A fitted model's guesses for materials that may not exist

We ran ML-r²SCAN on BaSrAuAg [Amm2] and found that its Fermi-level density of states g(E<sub>F</sub>) in the presence of SOC is 0.66 per eV per atom.

When Ge2(PO4)Cl [Ama2] is calculated with ML-HSE, the α<sub>e</sub> is 13.9 Å³ per formula unit.

When HfB<sub>5</sub>Te<sub>5</sub> (010) [C2/m] is calculated with ML-r²SCAN, the azimuthally averaged tensile surface stress is 0.30 N/m.

We ran ML-r²SCAN on Ca2Y2Pt3 [R-3m] and found that its interband part of Im ε(ω) at a photon energy of 2 eV is 12.3.

We ran ML-r²SCAN+rVV10 with HSE06 band edges on Mn on Al's site in GaAl3Sb4 [P-43m] (in the growth that favours it most) (remark: further charges may be stable) and found that its defect formation energy at the valence band maximum (q = +1) is 1.26 eV.

We ran ML-r²SCAN on Pt<sub>2</sub>Ti<sub>2</sub>Mo<sub>5</sub> [P-1] (remark: probably metallic, and in good metals electrons carry most of the heat) and found that its κ<sub>L</sub>,min is 1.02 W m-1 K-1.

When ZrHf<sub>2</sub>CuN [P4/mmm] is calculated with ML-r²SCAN, the interband part of Im ε(ω) at a photon energy of 5 eV is 7.04.

We ran ML-r²SCAN on NbSe [P-6m2] and found that its widest phononic band gap is 3 cm^-1.

When Fe<sub>4</sub>Ru<sub>3</sub> [C2/m] is calculated with ML-r²SCAN, the atomisation energy per atom is 5.32 eV/atom.

When BaCo(SeO<sub>4</sub>)<sub>2</sub> [P-1] is calculated with ML-r²SCAN+U, the ⟨ω<sub>ph</sub>⟩ is 373 cm^-1.

When NaFe<sub>3</sub>In<sub>9</sub> [C2/m] is calculated with ML-r²SCAN, the energy gain of the FM state over the most stable alternative spin configuration is -3 meV per magnetic atom.

We ran ML-r²SCAN+U shifted to the HSE06 gap on Tl<sub>3</sub>CaV<sub>2</sub>F<sub>9</sub> [P4/mbm] and found that its optical birefringence (λ → ∞) is 0.0071.

When Li<sub>5</sub>Co<sub>5</sub>CuSn<sub>3</sub>Pt<sub>3</sub>Au [P1] is calculated with ML-r²SCAN, the interband part of Im ε(ω) at a photon energy of 3 eV is 10.5.

We ran ML-r²SCAN + spin-orbit coupling on Sc<sub>2</sub>AlN<sub>3</sub> [P-3m1] and found that its r2SCAN band gap with spin-orbit coupling is 1.07 eV.

When SrY<sub>4</sub>In<sub>5</sub> [R3m] is calculated with ML-r²SCAN, the Young's modulus is 55 GPa.

We ran ML-r²SCAN on Th<sub>2</sub>MnZn<sub>36</sub>Cu<sub>6</sub>Pt<sub>3</sub> [P4/mmm] and found that its resistivity–mean free path product along the worst axis is 33.0 ×10⁻¹⁶ Ω m².